1. barium orthogermanate [Pnma]: ML-HSE06, on the structure from r2SCAN0 electronic permittivity in HSE06 3.33
2. MoTc2Se6 [P3m1]: ML-r2SCAN and r2SCAN+rVV10 electronic permittivity 13.4
3. hyperkagome Ir3Na4O8: ML-hybrid DFT (HSE06) electronic permittivity 6.30
4. Ga3Sc2As3Se6S6 [P-1]: ML-r2SCAN and r2SCAN+rVV10 electronic permittivity 7.25
5. ordered BeSe0.5S0.5 [P3m1]: ML-hybrid DFT (HSE06) electronic permittivity 5.22
6. CuZn2SrO4 [I-42m]: ML-DFT (r2SCAN) electronic permittivity by r2SCAN 5.10
7. SnCe7K7Ge7S30 [P1]: ML-hybrid DFT (HSE06) electronic permittivity 4.51
8. Mg5Ca7Si8O28 [P1]: ML-DFT (r2SCAN) electronic permittivity 2.78
9. Sc2Zr2O5Se2 [P21/m]: ML-hybrid DFT (HSE06) electronic permittivity 5.57
10. Rb2YO4 [C2/c]: ML-hybrid DFT (HSE06) electronic permittivity 2.69
11. Cd2K3AsO6 [C2/m]: ML-DFT (r2SCAN) electronic permittivity by r2SCAN 3.61
12. germanium disulfide [R-3m]: ML-DFT (r2SCAN) electronic permittivity by r2SCAN 7.39
13. ordered Zn0.125Cd0.875S [F-43m]: ML-DFT (r2SCAN) electronic permittivity 5.54
14. Sr3ZrGe2O9 [P-3m1]: ML-r2SCAN and r2SCAN+rVV10 electronic permittivity 4.12
15. Tl3NO4 [Imm2]: ML-hybrid DFT (HSE06) electronic permittivity 4.55
16. Ca3SiN3F [C2/c]: ML-DFT (r2SCAN) electronic permittivity 4.26
17. Cr9Si2O15(CH3)2(BO3) [P-1]: ML-r2SCAN+U and HSE06 electronic permittivity 3.08
18. SCBO [I4/mcm]: ML-hybrid DFT (HSE06) electronic permittivity 3.05
19. Ga2BaSb2O7 [R32]: ML-hybrid DFT (HSE06) electronic permittivity 3.24
20. terbium metaborate [P1]: ML-DFT (r2SCAN) electronic permittivity by r2SCAN 2.94
21. SrAg2SnSe2S2 [C2]: ML-hybrid DFT (HSE06) electronic permittivity 6.36
22. ordered Ti3Si0.5Sn2.5S7O4 [P21/m]: ML-r2SCANh electronic permittivity 7.02
23. Sr2SiSe4 [P21/m]: ML-DFT (r2SCAN) electronic permittivity by r2SCAN 5.17
24. K2Y2NpS6 [C2/m]: ML-DFT (r2SCAN) electronic permittivity by r2SCAN 4.49
25. Cu6TaAs7O23 [Cc]: ML-DFT (r2SCAN) electronic permittivity by r2SCAN 4.53
26. ordered Zr0.5Ti0.5MoWO8 [C2/m]: ML-DFT (r2SCAN) electronic permittivity by r2SCAN 4.46
27. ZrBa2TeO6 [R3m]: ML-DFT (r2SCAN) electronic permittivity 4.90
28. In8Se7S5 [Imm2]: ML-hybrid DFT (HSE06) electronic permittivity 6.29
29. WCs6As4 [P-43m]: ML-DFT (r2SCAN) electronic permittivity 5.55
30. Zn2MgO3 [Cmc21]: ML-r2SCAN and r2SCAN+rVV10 electronic permittivity 3.59
31. FeZr3F15 [R-3c]: ML-hybrid DFT (HSE06) electronic permittivity 2.62
32. GaCs2BS4 [P-4m2]: ML-DFT (r2SCAN) electronic permittivity 4.03